Estimated by a model fitted to DFT

Fm-3m Co(111) on R-3m NaInSe2(10-14) was studied in ML-estimated r2SCAN+rVV10 (remark: this method failed a lab check: work of separation), where its W_sep equals 1.47 J/m².

MoGe2 (001) (Pnma) on top of Ag3Sn (100) (Pmmn) was studied in ML-estimated r2SCAN+rVV10, where its W_sep equals 2.2 J/m².